Rough figures, taken from calculations and perturbed at random

| Crystal | Symmetry | Case | Method | Result |
|---|---|---|---|---|
| monoclinic HfO₂ | P2₁/c, no. 14 | (In_{Hf} + Liᵢ) complex | approximate DFT-HSE06 | binding energy (positive if they attract) (between neutral defects) 5.3 eV |
| monoclinic ZrO₂ | - | (La_{Zr} + Nb_{Zr}) complex | approximate DFT-HSE06 | binding energy (positive if they attract) (Fermi level at mid-gap) 0.34 eV |
| wurtzite GaN | P63mc | As on N's site next to As on N's site | approximate DFT-HSE06 | binding energy (positive if they attract) (Fermi level at the valence band's top) 1.87 eV |
| Si | - | (Ge_{Si} + Se_{Si}) complex | approximate DFT-HSE06 | binding energy (positive if they attract) (between neutral defects) 0.06 eV |